Estimated by a model fitted to DFT

formula  case  method  result
sapphire (Al2O3)  La_Al-Sb_Al complex  ML-estimated HSE06  charge-conserving binding energy for La_Al(+1) + Sb_Al(+2) → La_Al–Sb_Al(+3) -0.32 eV
c-Si  Ge on Si's site next to a vacancy of Si  ML-HSE06  binding energy evaluated at the conduction band's bottom 0.39 eV